Compound  Space group  Theory  Result
ScBi8Pt6  R-3  ML-DFT (r2SCAN)  reflectivity (633 nm) 59.7 %
Mn2HfO6  P-31m  ML-r2SCAN+U  vibrational contribution to the free energy at 100 K 76.0 meV atom⁻¹
La2ZnSn  Fm-3m  ML-DFT (r2SCAN)  imaginary dielectric function ε2 (interband only) at 0.5 eV 37.7
Rb3MnCl5  I4/mcm  ML-r2SCAN+U+rVV10 shifted to the HSE06 gap  reciprocal dispersive power 46.0